These calculated values have been blurred a little, so none is exact

| Formula | Space group | Case | Theory | Remark | Result |
|---|---|---|---|---|---|
| HfO2 | Pca2_1, orthorhombic | La hopping between interstitial positions, polar orthorhombic, charge state +3 | approximate r2SCAN | In r2SCAN a form with the displaced host atom further from the guest, or the host further rearranged, lies up to 0.3 eV below the lowest compact form; The r2SCAN search in 96 sites also met a path whose top is at only about 2.9 eV | migration barrier E_m in the [0 0 1] direction 3.04 eV |
| TiO2 | I4_1/amd, tetragonal | Hf hopping between interstitial positions, anatase, charge state +4 | approximate r2SCAN | - | migration barrier for 3D percolation 1.76 eV |
| Y3Al5O12 | Ia-3d | vanadium migration by the interstitial mechanism, garnet, charge +2, unpaired electrons: 3 | approximate r2SCAN | - | migration barrier for 3D percolation 1.31 eV |
| TiSi2 | Fddd, orthorhombic | migration of the B_Si–Va_Si pair, C54 | approximate r2SCAN | - | migration barrier E_m in the [1 1 0] direction 0.89 eV |
| BN | F-43m, cubic | Zr hopping between interstitial positions, zinc-blende, charge state +4 | approximate r2SCAN | In r2SCAN a form with the displaced host atom further from the guest, or the host further rearranged, lies up to 0.6 eV below the lowest compact form | migration barrier for 3D percolation 4.02 eV |
| Y2O3 | Ia-3, cubic | Ar hopping between interstitial positions, bixbyite, charge state 0 | approximate HSE06 | - | migration barrier for 3D percolation 1.4 eV |
| Si | Fd-3m | Mn migration by the interstitial mechanism, diamond-cubic, charge +1, unpaired electrons: 4 | approximate r2SCAN | - | migration barrier for 3D percolation 0.26 eV |
| WSe2 | P6_3/mmc, hexagonal | Ru hopping between interstitial positions, bulk 2H, charge state 0, unpaired electrons: 2 | approximate r2SCAN | - | 2D migration barrier in the (0 0 1) plane 0.66 eV |
| Sc2O3 | Ia-3, cubic | migration of the N_O–Va_O pair, bixbyite, charge state -1 | approximate r2SCAN | - | migration barrier for 3D percolation 2.99 eV |
| Ni | Fm-3m, cubic | B hopping between interstitial positions, fcc | approximate r2SCAN | - | migration barrier for 3D percolation 1.16 eV |
| CaF2 | Fm-3m | N migration by the interstitial mechanism, fluorite-type, charge +1, unpaired electrons: 2 | approximate r2SCAN | - | migration barrier for 3D percolation 1 eV |
| BeO | P6_3mc, hexagonal | migration of the Cu_Be–Va_Be pair, wurtzite, charge state -2, unpaired electrons: 1 | approximate r2SCAN | - | 2D migration barrier in the (0 0 1) plane 1.7 eV |
| Al2O3 | C2/m, monoclinic | Au hopping between interstitial positions, θ-phase, charge state -1 | approximate r2SCAN | In r2SCAN a form with the displaced host atom further from the guest, or the host further rearranged, lies up to 0.5 eV below the lowest compact form | migration barrier E_m in the [0 1 0] direction 0.7 eV |
| Si2N2O | Cmc21 | Be migration by the interstitial mechanism, orthorhombic, charge +2 | approximate r2SCAN | - | migration barrier E_m in the [0 0 1] direction 0.21 eV |
| Cu2O | Pn-3m | P migration by the interstitial mechanism, cuprite, charge -1 | approximate r2SCAN | 1 of the search's elastic bands or relaxations gave no result, which could hide a lower path; In r2SCAN the search met a form with two or more host atoms on other elements' sites, 1.6 eV under the path's top; The lowest form's or the saddle's largest moves, in the smaller cell and then in HSE06, add up to over 0.8 Å, so HSE06's value is less sure | migration barrier for 3D percolation 2.52 eV |
| ZnTe | F-43m, cubic | Ca hopping between interstitial positions, zinc-blende, charge state +2 | approximate HSE06 | - | migration barrier for 3D percolation 1.45 eV |